tetragonal magnesium fluoride (110)/cubic germanium(100)
functional: ML-r²SCAN+rVV10
remark: this method failed a lab check
ideal work of separation (W_sep): 0.43 J m⁻²

CaCu4As2 in Cmmm
functional: ML-r²SCAN
shear elastic modulus: 30.0 GPa

C13H18N2OS in Cc
functional: ML-HSE06
estimated bandgap: 4.17 eV

tetragonal NbMn2MoSi in P4/mmm
functional: ML-r²SCAN
estimated bandgap: 0.00 eV